According to an ML model of a dielectric-dependent hybrid + spin-orbit coupling, the junction between β-(InₓGa₁₋ₓ)₂O₃ (x = 0.125) and β-(InₓGa₁₋ₓ)₂O₃ (x = 0.25) (substrate: β-Al₀.₅Ga₁.₅O₃(001)) (remark: this method failed a lab check) has an Ev(first layer) - Ev(second layer) of -0.1 eV.
According to an ML model of a dielectric-dependent hybrid + spin-orbit coupling, the junction between β-Al₀.₂₅In₀.₂₅Ga₁.₅O₃ and β-(AlₓIn₁₋ₓ)₂O₃ (x = 0.75) (substrate: β-Al₀.₂₅Ga₁.₇₅O₃(001)) (remark: this method failed a lab check) has an Ev(first layer) - Ev(second layer) of 0.3 eV.
At the ML model of a dielectric-dependent hybrid + spin-orbit coupling level, the junction between yttrium scandate and KTaₓNb₁₋ₓO₃ (x = 0.75) (substrate: SrTiO₃(001)) (remark: this method failed a lab check) shows an Ev(first layer) - Ev(second layer) of 0.0 eV.
At the ML model of a dielectric-dependent hybrid + spin-orbit coupling level, the junction between bismuth scandate and LaₓBi₁₋ₓScO₃ (x = 0.5) (substrate: BiGa₀.₇₅In₀.₂₅O₃(001)) (remark: this method failed a lab check) shows an Ev(first layer) - Ev(second layer) of 0.1 eV.
At the ML model of a dielectric-dependent hybrid + spin-orbit coupling level, the junction between LaAlₓY₁₋ₓO₃ (x = 0.75) and KₓNa₁₋ₓSbO₃ (x = 0.5) (substrate: K₀.₅Ag₀.₅TaO₃(001)) (remark: this method failed a lab check) shows an Ev(first layer) - Ev(second layer) of 0.5 eV.
According to an ML model of a dielectric-dependent hybrid + spin-orbit coupling, the junction between lanthanum scandate and LaₓY₁₋ₓScO₃ (x = 0.5) (substrate: SrTiO₃(001)) (remark: this method failed a lab check) has an Ev(first layer) - Ev(second layer) of 0.0 eV.
According to an ML model of a dielectric-dependent hybrid + spin-orbit coupling, the junction between β-Al₀.₇₅In₀.₅Ga₀.₇₅O₃ and β-Al₁.₂₅In₀.₂₅Ga₀.₅O₃ (substrate: β-AlIn₀.₅Ga₀.₅O₃(001)) (remark: this method failed a lab check) has an Ev(first layer) - Ev(second layer) of 0.3 eV.
According to an ML model of a dielectric-dependent hybrid + spin-orbit coupling, the junction between PbZrₓSn₁₋ₓO₃ (x = 0.25) and YₓBi₁₋ₓScO₃ (x = 0.5) (substrate: K₀.₅Na₀.₅TaO₃(001)) (remark: this method failed a lab check) has an Ev(first layer) - Ev(second layer) of -0.4 eV.
At the ML model of a dielectric-dependent hybrid + spin-orbit coupling level, β-Al1.5In0.25Ga0.25O3/β-Al0.75Ga1.25O3 on β-In0.25Ga1.75O3(010) (remark: this method failed a lab check) shows an Ev(first layer) - Ev(second layer) of -0.2 eV.
At the ML model of a dielectric-dependent hybrid + spin-orbit coupling level, SrZrO3/PbTiO3 on Ba0.5Sr0.5Sn0.25Ti0.75O3(001) (remark: this method failed a lab check) shows an Ev(first layer) - Ev(second layer) of -1.6 eV.
At the ML model of a dielectric-dependent hybrid + spin-orbit coupling level, the junction between lanthanum scandate and KNbₓSb₁₋ₓO₃ (x = 0.5) (substrate: SrZr₀.₂₅Ti₀.₇₅O₃(001)) (remark: this method failed a lab check) shows an Ev(first layer) - Ev(second layer) of 0.4 eV.
According to an ML model of a dielectric-dependent hybrid + spin-orbit coupling, the junction between β-AlₓIn₁₋ₓGaO₃ (x = 0.75) and β-Al₀.₇₅In₀.₅Ga₀.₇₅O₃ (substrate: β-Al₁.₂₅In₀.₂₅Ga₀.₅O₃(010)) (remark: this method failed a lab check) has an Ev(first layer) - Ev(second layer) of 0.0 eV.
At the ML model of a dielectric-dependent hybrid + spin-orbit coupling level, SrSn0.25Ti0.75O3/KSbO3 on Ba0.5Pb0.5TiO3(001) (remark: this method failed a lab check) shows an Ev(first layer) - Ev(second layer) of 0.4 eV.
At the ML model of a dielectric-dependent hybrid + spin-orbit coupling level, β-Al0.75Ga1.25O3/β-Al0.5In0.5GaO3 on β-Al0.25In0.5Ga1.25O3(010) (remark: this method failed a lab check) shows an Ev(first layer) - Ev(second layer) of -0.1 eV.
According to an ML model of a dielectric-dependent hybrid + spin-orbit coupling, the junction between LaₓY₁₋ₓScO₃ (x = 0.5) and SrHfₓSn₁₋ₓO₃ (x = 0.25) (substrate: PbZrO₃(001)) (remark: this method failed a lab check) has an Ev(first layer) - Ev(second layer) of 0.6 eV.
According to an ML model of a dielectric-dependent hybrid + spin-orbit coupling, the junction between PbHfₓGe₁₋ₓO₃ (x = 0.25) and SrHfₓTi₁₋ₓO₃ (x = 0.5) (substrate: BaSn₀.₂₅Ti₀.₇₅O₃(001)) (remark: this method failed a lab check) has an Ev(first layer) - Ev(second layer) of 0.9 eV.